At the ML-r2SCAN+rVV10 shifted to the HSE06 gap level, monoclinic magnesium zinc scandium selenide Mg3ZnSc8Se16 in P21/c, No. 14 shows a c-axis refractive index at 589 nm of 3.0.

At the ML-r2SCAN+rVV10 shifted to the HSE06 gap level, hexagonal aluminum antimonide AlSb3 in P63mc, No. 186 shows a c-axis refractive index at 589 nm of 4.3.

At the ML-r2SCAN shifted to the HSE06 gap level, orthorhombic silver indium hydride Ag2InH5 in Pnma, No. 62 shows a c-axis refractive index at 589 nm of 2.7.

At the ML-r2SCAN+rVV10 shifted to the HSE06 gap level, rhombohedral yttrium silver bismuth sulfide Y4AgBiS8 in R3m, No. 160 shows a c-axis refractive index at 589 nm of 2.6.

At the ML-r2SCAN shifted to the HSE06 gap level, tetragonal Ba-Ir-In-Sn compound BaIr4In2Sn4 in I-42m, No. 121 shows a c-axis refractive index at 589 nm of 4.9.

At the ML-r2SCAN+rVV10 shifted to the HSE06 gap level, tetragonal Hf7Sb8Pb7S33 in I-42d, No. 122 shows a c-axis refractive index at 589 nm of 3.6.

At the ML-r2SCAN shifted to the HSE06 gap level, rhombohedral indium rhodium fluoride InRhF6 in R-3, No. 148 shows a c-axis refractive index at 589 nm of 1.7.

At the ML-r2SCAN shifted to the HSE06 gap level, orthorhombic Ag5(PO4)F2 in Amm2, No. 38 shows a c-axis refractive index at 589 nm of 2.0.

At the ML-r2SCAN shifted to the HSE06 gap level, rhombohedral KIn(CO3)2 in R-3, No. 148 shows a c-axis refractive index at 589 nm of 1.5.

According to ML-r2SCAN shifted to the HSE06 gap, orthorhombic rubidium beryllium sulfide Rb2Be3S4 in Ibam, No. 72 has a c-axis refractive index at 589 nm of 2.1.

At the ML-r2SCAN shifted to the HSE06 gap level, rhombohedral Sr(NO3)2 in R-3, No. 148 shows a c-axis refractive index at 589 nm of 1.6.

At the ML-r2SCAN+rVV10 shifted to the HSE06 gap level, Cs2CuSiSe4 in Fddd shows a c-axis refractive index at 589 nm of 2.0.

According to ML-r2SCAN+U shifted to the HSE06 gap, Na6Mn5Be4Ag3F36 in Cmmm has a c-axis refractive index at 589 nm of 1.6.

At the ML-r2SCAN+rVV10 shifted to the HSE06 gap level, orthorhombic Ba5Al4Te4S7 in Imm2, No. 44 shows a c-axis refractive index at 589 nm of 2.4.

According to ML-r2SCAN+U shifted to the HSE06 gap, tetragonal samarium zirconium oxide Sm2Zr2O7 in I41/a, No. 88 has a c-axis refractive index at 589 nm of 2.1.

According to ML-r2SCAN+U shifted to the HSE06 gap, rhombohedral yttrium magnesium nickel oxide Y2MgNiO6 in R-3, No. 148 has a c-axis refractive index at 589 nm of 2.5.

According to ML-r2SCAN+U shifted to the HSE06 gap, rhombohedral nickel hafnium oxide NiHfO4 in R-3m, No. 166 has a c-axis refractive index at 589 nm of 3.1.

At the ML-r2SCAN+rVV10 shifted to the HSE06 gap level, monoclinic strontium indium tin sulfide Sr3In12Sn2S23 in Cc, No. 9 shows a c-axis refractive index at 589 nm of 2.6.

At the ML-r2SCAN shifted to the HSE06 gap + SOC level, tetragonal Ga2O2IBr in P4mm, No. 99 shows a c-axis refractive index at 589 nm of 2.1.

According to ML-r2SCAN shifted to the HSE06 gap, LaGaMoO6 in P21/m has a c-axis refractive index at 589 nm of 2.2.

At the ML-r2SCAN+rVV10 shifted to the HSE06 gap level, orthorhombic InPS4 in P222, No. 16 shows a c-axis refractive index at 589 nm of 2.3.

According to ML-r2SCAN+rVV10 shifted to the HSE06 gap, triclinic cesium yttrium sulfide CsYS2 in P-1, No. 2 has a c-axis refractive index at 589 nm of 2.2.

According to ML-r2SCAN+rVV10 shifted to the HSE06 gap, orthorhombic barium rhodium gallium selenide Ba2RhGaSe5 in Cmc21, No. 36 has a c-axis refractive index at 589 nm of 3.1.

At the ML-r2SCAN shifted to the HSE06 gap level, tetragonal Ba2OS in I-42d, No. 122 shows a c-axis refractive index at 589 nm of 2.1.